Rough figures, taken from calculations and perturbed at random

With approximate HSE06, we obtain for the N–Sn complex (N_Ge–Sn_Ge) in Ge a (0/+) CTL below the CBM of 0.53 eV.
With approximate HSE06, we obtain for the C–S complex (C_O–S_O) in monoclinic Ga2O3 a (0/2+) CTL below the CBM of 1.69 eV.
With approximate HSE06, we obtain for the Mg–P complex (Mg_Si–P_Si) in α-quartz SiO2 a (−/0) CTL below the CBM of 5.87 eV.
Calculations on the F–vacancy complex (F_S–V_S) in 2H-MoS2 (space group No. 194) with approximate HSE06 (remark: F_S–v_S(+1) has its parts in two layers) yield a (0/+) CTL below the CBM of 1.14 eV.
With approximate HSE06, we obtain for the Si–O complex (Si_Hf–O_i) in monoclinic HfO2 (space group No. 14) (remark: some electrons of Si_Hf–O_i(-4) may be the host's own; Si_Hf–O_i(-4) may not be converged) a (4−/2−) CTL below the CBM of 0.13 eV.
Calculations on the Mg–Si complex (Mg_Si–Si_N) in β-Si3N4 with approximate HSE06 yield a (3−/2−) CTL below the CBM of 1.98 eV.
With approximate HSE06, we obtain for the Cl–Hf complex (Cl_O–Hf_Al) in corundum (Al2O3) (remark: Cl_O–Hf_Al(0) has rearranged away from the named sites; the host may rearrange around Cl_O–Hf_Al(0); the host may rearrange around Cl_O–Hf_Al(-2)) a (2−/0) CTL below the CBM of 0.96 eV.
Calculations on Ga on Sb's site next to Zn on Ga's site in zinc-blende GaSb (space group F-43m) with approximate HSE06 yield a (2−/−) CTL below the CBM of 0.35 eV.
With approximate HSE06, we obtain for the Al–F complex (Al_Y–F_O) in cubic Y2O3 (space group No. 206) a (−/0) CTL below the CBM of 0.09 eV.
Calculations on N on O's site next to interstitial F in monoclinic ZrO2 (space group P21/c) with approximate HSE06 (remark: N_O–F_i(0) can rearrange into a lower defect; N_O–F_i can rearrange into a lower defect) yield a (2−/0) CTL below the CBM of 2.76 eV.
Calculations on the Li–H complex (Li_Be–H_i) in wurtzite BeO with approximate HSE06 yield a (2−/0) CTL below the CBM of 3.27 eV.